{"formula": "Y3Si5/AlGaSb2(110) Schottky contact", "xc": "ML-r2SCAN", "interfacial energy γ [J/m²]": 0.20}
{"formula": "Nb2O5(100) with a ZnAl2O4(100) overlayer", "xc": "ML-r²SCAN+rVV10 with HSE06 band edges", "valence band step from Nb2O5 to ZnAl2O4 [eV]": -0.54}
{"formula": "a-Al0.45Y0.29Zr0.21Si0.05Ox", "xc": "ML-r²SCAN+rVV10", "remark": "a learned potential made the glass", "energy of formation ΔEf [eV per atom]": -3.51}
{"formula": "tetragonal CsCuP2S6", "sg": "I4/mcm", "case": "(001) surface plane", "xc": "ML-r²SCAN+rVV10", "surface formation energy [J/m²]": 0.18}
{"formula": "cubic GaIrZnZr", "sg": "F-43m", "xc": "ML-r2SCAN", "predicted E_gap [eV]": 0.00}
{"formula": "InAs–a-B2Si2O7 interface", "xc": "ML-r²SCAN with hybrid band edges", "remark": "a learned potential made the glass; this method failed a lab check", "conduction band offset (CBO, B2Si2O7 relative to InAs) [eV]": 5.11}
{"formula": "LaCuOSe(100) on an InP(100) substrate", "xc": "ML-r²SCAN+rVV10", "remark": "this method failed a lab check", "work of interfacial separation [J/m²]": 0.98}
{"formula": "triclinic Mn2RhS4", "sg": "P-1", "xc": "ML-r2SCAN", "formation energy per atom [eV per atom]": -0.81}
{"formula": "amorphous zinc indium gallium oxide (Zn0.69In0.22Ga0.09O1.155)", "xc": "ML-r2SCAN", "remark": "a learned potential made the glass", "low-frequency dielectric constant": 13.3}
{"formula": "tetragonal NbSn2V9", "sg": "P4/mmm", "xc": "ML-r2SCAN", "predicted E_gap [eV]": 0.00}
{"formula": "orthorhombic MgO4Sc2", "sg": "Pnma", "xc": "ML-r2SCAN", "ion-clamped dielectric constant": 4.07}
{"formula": "rhombohedral Au6SiSr", "sg": "R-3m", "xc": "ML-r²SCAN, from the Fermi surface", "mean plasma energy ħω_p [eV]": 4.85}
{"formula": "a-La0.48Lu0.44Zr0.08Ox", "xc": "ML-r²SCAN with HSE06's shift", "remark": "a learned potential made the glass; this method failed a lab check", "predicted optical band gap Eg from the Tauc plot [eV]": 5.06}
{"formula": "orthorhombic SSb2Te2", "sg": "Pnma", "xc": "ML-r²SCAN+rVV10", "compression modulus [GPa]": 24.9}
{"formula": "triclinic CoNa8S12Sb2Ta", "sg": "P1", "xc": "ML-r2SCAN", "effective hole mass [m_0]": 14.3}
{"formula": "cubic CuRhRuSi", "sg": "F-43m", "xc": "ML-r2SCAN", "free-carrier plasma frequency [eV]": 5.85}
{"formula": "C2/c ZrMo2O8(001) on Fm-3m HfN(100)", "xc": "ML-r²SCAN+rVV10", "remark": "this method failed a lab check", "work of interfacial separation [J/m²]": 2.82}
{"formula": "triclinic BiCaO5P", "sg": "P-1", "case": "(111) surface plane, from the bulk band edges", "xc": "ML-r²SCAN+U", "VBM depth below vacuum [eV]": 6.71}
{"formula": "Sr2NI(0001) with a ZnAl2O4(110) overlayer", "xc": "ML-r²SCAN+rVV10 with HSE06 band edges", "valence band step from Sr2NI to ZnAl2O4 [eV]": -2.02}
{"formula": "tetragonal In (indium)", "sg": "I4/mmm", "case": "single silver impurity atom", "xc": "ML-r2SCAN", "solution energy relative to the elemental solute [eV]": 0.30}
{"formula": "amorphous SiO2/HfO2 gate stack with 50% Ho–50% Lu oxide dipole layer", "xc": "ML-r2SCAN", "remark": "a learned potential made the glass; this method failed a lab check; the HfO2 is largely crystalline", "threshold voltage shift ΔVth [V]": -0.287}
{"formula": "hexagonal GaN(11-20) with a Ta2O5(110) overlayer", "xc": "ML-r²SCAN+rVV10 with HSE06 band edges", "valence band step from GaN to Ta2O5 [eV]": -1.56}
{"formula": "GeBa2Te3 in bilayer form", "xc": "ML-r²SCAN+rVV10", "remark": "this method failed a lab check", "interlayer separation energy [J/m²]": 0.284}
{"formula": "monoclinic GeInLaSe4", "sg": "P21", "xc": "ML-r²SCAN+rVV10", "formation energy per atom [eV per atom]": -1.06}
{"formula": "TiP2S6(100) with a MoO3(100) overlayer", "xc": "ML-r²SCAN+rVV10 with HSE06 band edges", "valence band step from TiP2S6 to MoO3 [eV]": -2.02}
{"formula": "crystalline TiWC2 gate on a-ZrO2", "xc": "ML-r2SCAN", "remark": "a learned potential made the glass; this method failed a lab check", "effective metal work function [eV]": 4.11}
{"formula": "hexagonal Li6Mn2N4O2SZr8", "sg": "P-62m", "xc": "ML-r2SCAN", "formation energy per atom [eV per atom]": -1.35}
{"formula": "hexagonal Ba3Ge4Se", "sg": "P63mc", "case": "F substituting for Se (FSe)", "xc": "ML-DD-RSH-CAM", "remark": "further charges may be stable", "(0/1-) defect level above the top of the valence band [eV]": 1.43}
{"formula": "Nb3Au(111) on a tetragonal HfO2(101) substrate", "xc": "ML-r²SCAN+rVV10", "remark": "this method failed a lab check", "work of interfacial separation [J/m²]": 2.17}
{"formula": "χ-C2Fe5", "xc": "ML-r2SCAN", "free-carrier plasma frequency [eV]": 3.05}
{"formula": "tetragonal Hf4Zr5", "sg": "I4/mmm", "xc": "ML-r2SCAN", "shear modulus [GPa]": 38.6}
{"formula": "amorphous Hf89Zr11 oxynitride with 50% N", "xc": "ML-r2SCAN", "remark": "a learned potential made the glass", "low-frequency dielectric constant": 25.8}